Surrogate-model predictions

{"compound": "hexagonal Ti2GaN (0001)/cubic HoTl (110) stack", "method": "estimated r2SCAN+rVV10", "W_sep [J/m²]": 3.2}
{"compound": "hexagonal Er (0001)/trigonal ZrTe2 (0001) stack", "method": "estimated r2SCAN+rVV10", "W_sep [J/m²]": 1.9}
{"compound": "cubic Pt (111)/tetragonal BaS3 (101) stack", "method": "estimated r2SCAN+rVV10", "remark": "this method failed a lab check: work of separation", "W_sep [J/m²]": 1.4}
{"compound": "hexagonal Hf3Al3C5 (0001)/cubic Na (100) stack", "method": "estimated r2SCAN+rVV10", "W_sep [J/m²]": 1}
{"compound": "hexagonal Hf3Al3C5 (0001)/rhombohedral B13C2 (0001) stack", "method": "estimated r2SCAN+rVV10", "W_sep [J/m²]": 3.4}
{"compound": "Pm-3m PrMg(100) on I4/mcm TiSb2(110)", "method": "estimated r2SCAN+rVV10", "W_sep [J/m²]": 2.3}
{"compound": "rhombohedral B6O (01-12)/cubic BeSe (100) stack", "method": "estimated r2SCAN+rVV10", "W_sep [J/m²]": 2.9}
{"compound": "orthorhombic Nb5B6 (010)/rhombohedral Ti8C5 (01-15) stack", "method": "estimated r2SCAN+rVV10", "W_sep [J/m²]": 4.6}
{"compound": "cubic ZrW2 (100)/trigonal SrMg2As2 (0001) stack", "method": "estimated r2SCAN+rVV10", "remark": "this method failed a lab check: work of separation", "W_sep [J/m²]": 2.5}
{"compound": "tetragonal GeO2 (100)/orthorhombic InBr (010) stack", "method": "estimated r2SCAN+rVV10", "W_sep [J/m²]": 0.4}
{"compound": "Pt(001) on HfO2(111) (baddeleyite structure)", "method": "estimated r2SCAN+rVV10", "remark": "this method failed a lab check: a work of adhesion's change between two substrates", "W_sep [J/m²]": 1.3}
{"compound": "film of Au (111) on Sr-terminated SrZrO3 (010)", "method": "estimated r2SCAN+rVV10", "remark": "this method failed a lab check: a work of adhesion's change between two substrates", "W_sep [J/m²]": 0.9}